At the ML-r²SCAN level, a (0001) slab of rhombohedral Ga3Sc4 in R-3 shows a work function of 3.3 eV. According to ML-r²SCAN, a (100) slab of triclinic Tc4Cu16CrNb3 in P-1 has a work function of 4.5 eV.